{"formula": "cubic LiBr(110) grown on MgGa2S4(110) [Fd-3m], lattice match 2", "xc": "ML-r2SCAN+rVV10 with HSE06 band edges", "hole barrier from LiBr into MgGa2S4 [eV]": -0.36}
{"formula": "tetragonal ZnGeAs2(110) grown on cubic ScN(100)", "xc": "ML-r2SCAN+rVV10 with HSE06 band edges", "hole barrier from ZnGeAs2 into ScN [eV]": 0.48}
{"formula": "cubic MgSe(100) grown on cubic BaTe(100)", "xc": "ML-r2SCAN+rVV10 with HSE06 band edges", "hole barrier from MgSe into BaTe [eV]": -0.42}
{"formula": "rock-salt KF(100) grown on cubic Si(110), lattice match 3", "xc": "ML-r2SCAN+rVV10 with HSE06 band edges", "hole barrier from KF into Si [eV]": -4.60}
{"formula": "hexagonal MoS2(0001) grown on ferroelectric orthorhombic ZrO2(100)", "xc": "ML-r2SCAN+rVV10 with HSE06 band edges", "hole barrier from MoS2 into ZrO2 [eV]": 2.60}
{"formula": "tetragonal ZnSiAs2(110) grown on c-BN(110)", "xc": "ML-r2SCAN+rVV10 with HSE06 band edges", "hole barrier from ZnSiAs2 into BN [eV]": 2.42}
{"formula": "R-3m Ba3P2O8(0001) on I4/mmm SnF4(001)", "xc": "ML-r2SCAN+rVV10 with HSE06 band edges", "hole barrier from Ba3P2O8 into SnF4 [eV]": 4.48}
{"formula": "rhombohedral RbLaS2(10-11) grown on tetragonal SnO(001)", "xc": "ML-r2SCAN+rVV10 with HSE06 band edges", "hole barrier from RbLaS2 into SnO [eV]": -1.47}
{"formula": "Pnma LaLuO3(100) on I4/mmm La2O2Te(103)", "xc": "ML-r2SCAN+rVV10 with HSE06 band edges", "hole barrier from LaLuO3 into La2O2Te [eV]": -2.39}
{"formula": "vacancy-ordered double perovskite Cs2ZrCl6(110) grown on tetragonal PrOI(001)", "xc": "ML-r2SCAN+rVV10 with HSE06 band edges", "remark": "4f levels left out", "hole barrier from Cs2ZrCl6 into PrOI [eV]": -1.41}
{"formula": "orthorhombic GeAsSe(001) grown on hexagonal CaAgAs(10-10)", "xc": "ML-r2SCAN+rVV10 with HSE06 band edges", "hole barrier from GeAsSe into CaAgAs [eV]": -1.82}
{"formula": "cubic NaF(100) grown on cubic ScPtSb(100)", "xc": "ML-r2SCAN+rVV10 with HSE06 band edges", "hole barrier from NaF into ScPtSb [eV]": -6.38}
{"formula": "cubic SrSe(100) grown on Be2SnO4(101) [Imma] [spinel (111)]", "xc": "ML-r2SCAN+rVV10 with HSE06 band edges", "hole barrier from SrSe into Be2SnO4 [eV]": 2.13}
{"formula": "orthorhombic GdAlO3(100) grown on tetragonal InGaP2(112) [zincblende (110)]", "xc": "ML-r2SCAN+rVV10 with HSE06 band edges", "remark": "4f levels left out", "hole barrier from GdAlO3 into InGaP2 [eV]": -3.17}
{"formula": "P-3m1 Ho2O2Se(0001) on Fm-3m Be2C(111)", "xc": "ML-r2SCAN+rVV10 with HSE06 band edges", "remark": "4f levels left out", "hole barrier from Ho2O2Se into Be2C [eV]": -1.74}
{"formula": "β-YSF(10-10) grown on cubic CsPbCl3(100)", "xc": "ML-r2SCAN+rVV10 with HSE06 band edges", "hole barrier from YSF into CsPbCl3 [eV]": -1.40}
{"formula": "tetragonal BaTiO3(110) grown on rhombohedral BaTiO3(11-20)", "xc": "ML-r2SCAN+rVV10 with HSE06 band edges", "hole barrier from the film into the substrate [eV]": 0.13}
{"formula": "rhombohedral RbHoS2(0001) grown on orthorhombic KAuO2(001)", "xc": "ML-r2SCAN+rVV10 with HSE06 band edges", "remark": "4f levels left out", "hole barrier from RbHoS2 into KAuO2 [eV]": 0.43}
{"formula": "rhombohedral MgPSe3(0001) grown on tetragonal Sr4P2O(101)", "xc": "ML-r2SCAN+rVV10 with HSE06 band edges", "hole barrier from MgPSe3 into Sr4P2O [eV]": -1.98}
{"formula": "P63mc BeO(11-20) on R-3m Sr2NI(10-14), fit 2", "xc": "ML-r2SCAN+rVV10 with HSE06 band edges", "hole barrier from BeO into Sr2NI [eV]": -3.74}
{"formula": "Fm-3m KI(100) on P-1 In4Sn3O12(01-1)", "xc": "ML-r2SCAN+rVV10 with HSE06 band edges", "hole barrier from KI into In4Sn3O12 [eV]": 1.18}
{"formula": "cubic GaAs(100) grown on sulvanite-type Cu3VSe4(100)", "xc": "ML-r2SCAN+rVV10 with HSE06 band edges", "hole barrier from GaAs into Cu3VSe4 [eV]": 1.22}
{"formula": "monoclinic MgWO4(010) grown on tetragonal SnO2(110), lattice match 3", "xc": "ML-r2SCAN+rVV10 with HSE06 band edges", "hole barrier from MgWO4 into SnO2 [eV]": 0.30}
{"formula": "tetragonal SnO2(101) grown on tetragonal PbClF(001)", "xc": "ML-r2SCAN+rVV10 with HSE06 band edges", "hole barrier from SnO2 into PbClF [eV]": -0.50}